Estimated by a model fitted to DFT

Within estimated HSE06, P on Hf's site next to interstitial vanadium (V, which isn't a vacancy) in HfO2 in Pca21 (remark: shallow levels aren't counted) is found to have a (3-/4-) charge transition level above the VBM of 5.41 eV.

Within estimated HSE06, Na on Al's site next to S on N's site in wurtzite AlN is found to have a complex binding energy, Na_Al(-2) + S_N(+1) → Na_Al–S_N(-1) of 1.45 eV.

Within surrogate HSE06, N on C's site next to interstitial Mn in 4H-SiC in P63mc (remark: shallow levels aren't counted) is found to have a CBM-referenced depth of ε(+3/+2) of 2.73 eV.

The Fe_Al-Zr_Al pair in α-Al2O3 was studied in ML-predicted HSE06, where its charge-conserving binding energy for Fe_Al(-2) + Zr_Al(-1) → Fe_Al–Zr_Al(-3) equals 0.63 eV.

Within ML-estimated HSE06, a nearest-neighbor pair of La on the Ga site and a Ca_Ga substitution in wurtzite GaN is found to have a binding energy when E_F lies at the valence band's top of 0.23 eV.

Within surrogate HSE06, Hf on Si's site next to I on O's site in alpha-quartz SiO2 in P3221 (remark: shallow levels aren't counted) is found to have a transition level above valence band (-1/-2) of 7.62 eV.

Sc substituting for Hf beside Ge in place of one Zr atom in HfZrO4 in Pc (an ordered alloy) was studied in ML-HSE06 (remark: shallow levels aren't counted), where its thermodynamic +1/0 level above the valence band equals 0.65 eV.